Surrogate-model predictions

{"formula": "AlTi4N3 (0001) (P63/mmc) on Sn (101) (I41/amd)", "xc": "ML-predicted r²SCAN+rVV10", "work of interfacial separation [J/m²]": 3.5}
{"formula": "Hf (10-10) (P63/mmc) on Co (0001) (P63/mmc)", "xc": "ML-predicted r²SCAN+rVV10", "work of interfacial separation [J/m²]": 4.18}
{"formula": "PdGa (100) (P213) on SrO (100) (Fm-3m)", "xc": "ML-predicted r²SCAN+rVV10", "remark": "this method failed a lab check: work of separation", "work of interfacial separation [J/m²]": 0.86}
{"formula": "Nb3Te (111) (Pm-3n) on CuAl2 (110) (I4/mcm)", "xc": "ML-predicted r²SCAN+rVV10", "work of interfacial separation [J/m²]": 3.28}
{"formula": "SrY2O4 (001) (Pnma) on Sr4As2O (001) (I4/mmm)", "xc": "ML-predicted r²SCAN+rVV10", "work of interfacial separation [J/m²]": 0.85}
{"formula": "Al (100) (Fm-3m) on TiH2 (101) (I4/mmm)", "xc": "ML-predicted r²SCAN+rVV10", "work of interfacial separation [J/m²]": 1.92}
{"formula": "CoSn (10-10) (P6/mmm) on BN (0001) (P63/mmc)", "xc": "ML-predicted r²SCAN+rVV10", "remark": "this method failed a lab check: work of separation", "work of interfacial separation [J/m²]": 0.46}
{"formula": "Pt (100) (Fm-3m) on CuInTe2 (103) (I-42d)", "xc": "ML-predicted r²SCAN+rVV10", "remark": "this method failed a lab check: work of separation", "work of interfacial separation [J/m²]": 2.64}
{"formula": "Pb (110) (Fm-3m) on ZnGa2O4 (110) (Fd-3m)", "xc": "ML-predicted r²SCAN+rVV10", "remark": "this method failed a lab check: work of separation", "work of interfacial separation [J/m²]": 0.94}
{"formula": "NaHF2 (11-20) (R-3m) on CdF2 (110) (Fm-3m)", "xc": "ML-predicted r²SCAN+rVV10", "work of interfacial separation [J/m²]": 0.83}
{"formula": "Pm-3m TaIr3(100) on Pnma Ru4Si3(001)", "xc": "ML-predicted r²SCAN+rVV10", "work of interfacial separation [J/m²]": 5.05}
{"formula": "Fm-3m LaTe(100) on Pnma GeSe(100)", "xc": "ML-predicted r²SCAN+rVV10", "remark": "this method failed a lab check: work of separation", "work of interfacial separation [J/m²]": 1.02}